Estimates for ideal, clean interfaces

estimated r2SCAN+rVV10 gives MoC (10-10) grown on Pd (111) a W_sep of 4.56 J/m2.

estimated r2SCAN+rVV10 predicts that Y5Ge3 (0001) grown on Ta (111) has a W_sep of 3.69 J/m2.